# Approximate values from a learned model (not simulated directly)

1. Cs2PbMnBr6 (space group Fm-3m): ML-r2SCAN+U+rVV10 electron effective mass 0.44 m₀
2. GaZnLiF₆ (space group P4̄3m): ML-r2SCAN hole effective mass mh* 4.4 m₀
3. CrFe₈Li₁₆B₇O₃₂ (space group C2): ML-HSE06 estimated electronic band gap 3.24 eV
4. TaTiAgSrO₆ (space group F4̄3m): ML-HSE06 optical dielectric constant 5.24
5. Pb₃Ca₅(0001) slab (space group P6₃/mcm): ML-LDA specific surface energy 0.65 J/m²
6. FeSi4As4 (space group P1), Ge on As's site: ML-r2SCAN with HSE06 band edges (remark: further charges may be stable) trap level Et − Ev (0/-) 0.79 eV
7. ScIn₃ contact on ZnO(0001̄): ML-r2SCAN with HSE06 band edges (remark: this method failed a lab check) n-SBH 0.12 eV
8. amorphous Fe48P34Ti13B5: ML-r2SCAN (remark: a learned potential made the glass) energy of formation -0.33 eV/atom
9. RuNbSb (space group F4̄3m), O at the Sb position (O_Sb): ML-r2SCAN with HSE06 band edges (remark: further charges may be stable) trap level Et − Ev (+/0) 0.27 eV
10. cubic Yb(110)/monoclinic Sr₂B₂O₅(100): ML-r2SCAN+rVV10 with HSE06 band edges (remark: this method failed a lab check) n-SBH 0.73 eV
11. Fe3Pd8 (space group C2/m), (113) surface: ML-RPBE O adsorption energy (RPBE) 0.51 eV
12. monolayer SnS2 on Pt3Sn(111): ML-r2SCAN+rVV10 work of separation without relaxation 1.25 J/m²